formula, space group, system, theory, result
CuGeLaN, "P4/nmm, no. 129", "neutral copper vacancy, Cu-rich", ML-r2SCAN, formation energy 0.55 eV
As2CuGdZn, "P3m1, no. 156", -, ML-r2SCAN, formation energy -0.78 eV per atom